Estimates for ideal, clean interfaces

P-3m1 NiTe2(0001) on a Fm-3m NaF(100) substrate
functional: ML-predicted r²SCAN+rVV10
remark: this method failed a lab check: work of separation
ideal work of separation: 0.22 J/m²

Fm-3m Rh(111) on an I-42d AgInS2(101) substrate
functional: ML-predicted r²SCAN+rVV10
remark: this method failed a lab check: work of separation
ideal work of separation: 2.11 J/m²

Im-3m K(100) on P63/mmc RhTe(10-10)
functional: ML-predicted r²SCAN+rVV10
ideal work of separation: 1.09 J/m²

Pm-3m PdCu3(100) on a Pm-3m TiRe(110) substrate
functional: ML-predicted r²SCAN+rVV10
ideal work of separation: 4.25 J/m²

P6/mmm YSi2(11-20) on I4/mcm Hf2Si(211)
functional: ML-predicted r²SCAN+rVV10
ideal work of separation: 2.65 J/m²

I4/mcm CoSn2(110) on P63/mmc Co(10-11)
functional: ML-predicted r²SCAN+rVV10
ideal work of separation: 2.96 J/m²

Cmcm ZrSi2(010) on a Pnnm RuP2(101) substrate
functional: ML-predicted r²SCAN+rVV10
remark: this method failed a lab check: work of separation
ideal work of separation: 3.56 J/m²

I4/mcm Hf2Si(001) on a P6/mmm VB2(10-12) substrate
functional: ML-predicted r²SCAN+rVV10
ideal work of separation: 4.72 J/m²

Pnma GdScO3(110) on a P2/c YTaO4(001) substrate
functional: ML-predicted r²SCAN+rVV10
ideal work of separation: 2.17 J/m²

Pnma Nb2C(100) on P-3m1 HfTe2(0001)
functional: ML-predicted r²SCAN+rVV10
ideal work of separation: 1.64 J/m²

Fm-3m HfN(100) on Pm-3m CoAl(110)
functional: ML-predicted r²SCAN+rVV10
ideal work of separation: 2.84 J/m²

Pm-3m K3AuO(100) on an I4/mmm Na2HgO2(001) substrate
functional: ML-predicted r²SCAN+rVV10
ideal work of separation: 0.26 J/m²

P6_3/mmc Ru(0001) on an Im-3m V(100) substrate
functional: ML-predicted r²SCAN+rVV10
ideal work of separation: 5.25 J/m²

Fm-3m Cu(111) on an I-42d AgInS2(101) substrate
functional: ML-predicted r²SCAN+rVV10
remark: this method failed a lab check: work of separation
ideal work of separation: 1.46 J/m²

Pa-3 PdAs2(100) on a R-3c LaCuO3(01-12) substrate
functional: ML-predicted r²SCAN+rVV10
ideal work of separation: 2.23 J/m²

Cmcm TiSi2(010) on a Fd-3m MgSc2S4(100) substrate
functional: ML-predicted r²SCAN+rVV10
remark: this method failed a lab check: work of separation
ideal work of separation: 1.24 J/m²

P6_3/mmc Ti2AlN(0001) on a P6_3/mmc InSe(0001) substrate
functional: ML-predicted r²SCAN+rVV10
remark: this method failed a lab check: work of separation
ideal work of separation: 2.34 J/m²

B-terminated aluminium diboride-type ZrB2(0001)–Sr(111) interface
functional: ML-predicted r²SCAN+rVV10
remark: this method has passed no lab check, and failed one on pairs that react
ideal work of separation: 3.25 J/m²

P2/c InNbO4(010) on a P2_12_12_1 ZnO2H2(101) substrate
functional: ML-predicted r²SCAN+rVV10
ideal work of separation: 0.96 J/m²

P63/mmc Zr(0001) on P63/mmc Nb2AlC(0001)
functional: ML-predicted r²SCAN+rVV10
ideal work of separation: 4.8 J/m²

Im-3m Ta(110) on a P4mm BaTiO3(210) substrate
functional: ML-predicted r²SCAN+rVV10
remark: this method failed a lab check: work of separation
ideal work of separation: 2.35 J/m²

F-43m GaP(111)B on a Fm-3m BaF2(111) substrate
functional: ML-predicted r²SCAN+rVV10
ideal work of separation: 0.53 J/m²

Fm-3m NiSi2(111) on P6/mmm SrAg5(0001)
functional: ML-predicted r²SCAN+rVV10
ideal work of separation: 2.04 J/m²

P-31m CdAs2O6(10-11) on a Pnna BiNbO4(110) substrate
functional: ML-predicted r²SCAN+rVV10
ideal work of separation: 1.26 J/m²